Estimates for ideal, clean interfaces

| Formula | Theory | Separation work [J/m2] |
|---|---|---|
| P-62m CaAgAs(10-10) on Pnma ScAlO3(110) | estimated r²SCAN+rVV10 | 1.2 |